Within ML-r²SCAN, K4H12PdPbO12 (Pm, no. 6) is found to have an average linear thermal expansion coefficient at 300 K of 23.9 ppm/K.
N at the O position in Bi2ZnZrO6 (R3, no. 146) was studied in ML-DD-RSH-CAM (remark: further charges may be stable), where its (+/0) CTL above the VBM equals 1.47 eV.
AgNbO3/Ba0.5Pb0.5TiO3 on PbSnO3(001) was studied in an ML model of a dielectric-dependent hybrid + spin-orbit coupling (remark: this method failed a lab check), where its barrier height for electrons going from AgNbO3 to Ba0.5Pb0.5TiO3 equals 0.29 eV.
Within an ML model of a dielectric-dependent hybrid + spin-orbit coupling, β-Al1.25In0.5Ga0.25O3/β-In0.25Ga1.75O3 on β-Al0.75Ga1.25O3(010) (remark: this method failed a lab check) is found to have a barrier height for electrons going from β-Al1.25In0.5Ga0.25O3 to β-In0.25Ga1.75O3 of -0.62 eV.
Na3InGa2Se6 (I-4, no. 82) was studied in ML-r2SCAN+rVV10, where its direction-averaged phonon thermal conductivity of the isotopically pure crystal at 300 K from the Boltzmann transport equation with r2SCAN equals 0.75 W m⁻¹ K⁻¹.
bilayer ThS2 was studied in ML-r2SCAN+rVV10 (remark: this method failed a lab check), where its separation energy per unit area equals 0.353 J m⁻².
Eu7SnHg7Ge7Se35 (Ama2, no. 40) was studied in ML-DD-RSH-CAM with spin-orbit coupling, where its predicted bandgap equals 1.18 eV.
Within ML-r2SCAN+rVV10, a Ta (110) coating on N-terminated TaN (10−12) (tungsten carbide type) (remark: this method failed a lab check) is found to have an interface separation energy of 4.27 J m⁻².
Within ML-r2SCAN+rVV10, a (10-14)-oriented surface of W2B3 (R-3m, no. 166) is found to have a workfunction of 4.77 eV.
HfTe2/PtSe2 monolayer was studied in ML-r2SCAN+rVV10 with HSE06 band edges (remark: this method failed a lab check), where its φBn equals 0.80 eV.
Nb3Ga2 on AlP(001) was studied in ML-r2SCAN with HSE06 band edges (remark: this method failed a lab check), where its φBn equals 0.59 eV.
Within ML-r2SCAN+rVV10, GdNiSi (P-6m2, no. 187) is found to have a predicted bandgap of 0.00 eV.